Machine-learning estimates, not calculations

crystal & method & remark & work of separation W$_{sep}$ [J m⁻²] \\
\hline
IrGe$_4$(10-11)/hexagonal La(0001) interface & ML-estimated r²SCAN+rVV10 & - & 2.79 \\
Y$_2$Ge$_2$O$_7$(001)/KLaTe$_2$(10-14) interface & ML-estimated r²SCAN+rVV10 & - & 0.92 \\
InS(010)/CdTe(110) interface & ML-estimated r²SCAN+rVV10 & - & 0.49 \\
Nb$_3$Sn(100)/Sr$_3$BiN(100) interface & ML-estimated r²SCAN+rVV10 & this method failed a lab check: work of separation & 1.89 \\
Bi(01-12)/WC(11-20) interface & ML-estimated r²SCAN+rVV10 & - & 2.28 \\
Ta$_2$C(0001)/NiSi$_2$(110) interface & ML-estimated r²SCAN+rVV10 & - & 4.32 \\
TiSi(001)/Y$_2$C$_3$(110) interface & ML-estimated r²SCAN+rVV10 & - & 2.66 \\
Ru(0001)/Cs$_2$ZrCl$_6$(111) interface & ML-estimated r²SCAN+rVV10 & this method failed a lab check: work of separation & 0.46 \\